Neural-network predictions.

Formula & Space group & Theory & Remark & Highest phonon wavenumber at q = 0 (without LO–TO splitting) [cm⁻¹] \\
\hline
tetragonal Cu7Ba4KP2S2F12 & #115 & ML-r2SCAN & without LO-TO splitting & 511 \\